Surrogate-model predictions

Q: What does estimated HSE06 give for Re migration by the vacancy mechanism in SiC (P63mc) (4H, on C's site, paired with a vacancy of C, charge -1)?
A: The migration barrier is 4.31 eV.

Q: What does ML-estimated HSE06 give for a complex of Y-site B and O-site N (BY–NO) in cubic yttrium(III) oxide (Ia-3)?
A: The complex binding energy (B_Y[-2] + N_O[-1] -> (B_Y–N_O)[-3], energy released on pairing) is 0.24 eV.

Task: estimate the surrogate HSE06 result for Ba on In's site next to interstitial Cr in InGaZnO4 (P2/m) (an ordered alloy).
Answer: complex binding energy (Ba_In[-1] + Cr_i[+3] -> (Ba_In–Cr_i)[+2], energy released on pairing) 1.46 eV

Q: What does estimated r²SCAN give for W diffusing interstitially in monoclinic zirconium oxide (q=+4)?
A: The migration barrier is 2.38 eV.

Q: What does ML-estimated HSE06 give for a complex of Si-site Sb and F in an interstitial position (Sb_Si–F_i) in sinoite (disilicon dinitride oxide)?
A: The complex binding energy (neutral defects, energy released on pairing) is 4.94 eV.

Q: What does estimated HSE06 give for a complex of Al-site C and Al-site Sr (CAl–SrAl) in rhombohedral lanthanum aluminum oxide (remark: shallow levels aren't counted)?
A: The (-2/0) charge transition level above the VBM is 4.81 eV.

Q: What does ML-HSE06 give for Pd diffusing interstitially in rhombohedral yttrium oxide fluoride (q=+2)?
A: The migration barrier is 2.05 eV.

Q: What does surrogate HSE06 give for a complex of O-site F and Al-site P (FO–PAl) in alpha-aluminium oxide (R-3c) (remark: shallow levels aren't counted)?
A: The (-3/-1) charge transition level above the VBM is 6.76 eV.